Surrogate-model predictions

estimated HSE06 predicts that a nearest-neighbor pair of an extra, interstitial carbon atom and interstitial beryllium in β-Si3N4 has a binding energy (positive if they attract) (between neutral defects) of 4.06 eV.

estimated HSE06 predicts that the Lu_Hf-V_O pair in polar orthorhombic HfO2 (space group Pca21) (remark: shallow levels aren't counted) has a transition level above valence band (0/-1) of 4.37 eV.

estimated HSE06 predicts that interstitial Cr paired with a N interstitial in HfZrO4 (space group Pc) (an ordered alloy) (remark: shallow levels aren't counted) has a transition level for +1/0 relative to the VBM of 3.3 eV.

surrogate HSE06 gives interstitial Ti diffusion in ZnSe (space group F-43m) (zinc-blende, charge +1) an energy barrier for diffusion (excluding formation) of 1.38 eV.

surrogate HSE06 predicts that a nearest-neighbor pair of S substituting for O and Li at a Mg site in periclase (MgO) has an association energy for Li_Mg(-1) + S_O(0) → Li_Mg–S_O(-1) of 0.37 eV.

ML-estimated HSE06 predicts that Co at an interstitial site in the first coordination shell of substitutional Pt on the Si site in diamond cubic Si (space group Fd-3m) has a charge-neutral pair binding energy of 1.24 eV.

ML-predicted r2SCAN predicts that Pt migration by the interstitial mechanism in Al2O3 (space group R-3c) (corundum, charge +1) has a migration barrier of 1.86 eV.

ML-estimated HSE06 predicts that the O vacancy paired with interstitial Li in β-Ga2O3 (space group C2/m) has a binding energy (positive if they attract) (v_O(0) + Li_i(+1) → v_O–Li_i(+1)) of 0.17 eV.

ML-r2SCAN predicts that Pd migration by the interstitial mechanism in Cu2O (space group Pn-3m) (cuprite, charge +2) has a migration barrier of 0.75 eV.

ML-predicted HSE06 gives Zr on Ga's site next to interstitial C in zinc-blende GaSb a neutral-state association energy of 0.56 eV.

ML-r2SCAN gives interstitially diffusing P in charge state +1 in CdTe (space group F-43m) (zinc-blende) a migration energy of 0.51 eV.

ML-predicted HSE06 gives a complex of Au in place of one C atom and interstitial H in 4H-SiC a pair binding energy at total charge +1 of 1.33 eV.